Estimated by a model fitted to DFT

compound	system	functional	result
4H-SiC	complex of C at a Si site and an extra, interstitial Cr atom	ML-predicted HSE06	binding energy (positive if they attract) (Fermi level at the valence band's top) 1.63 eV
beta-Ga2O3	1NN complex of the N interstitial with the Ba_Ga substitutional defect	estimated HSE06	charge-conserving binding energy for Ba_Ga(-1) + N_i(0) → Ba_Ga–N_i(-1) 0.22 eV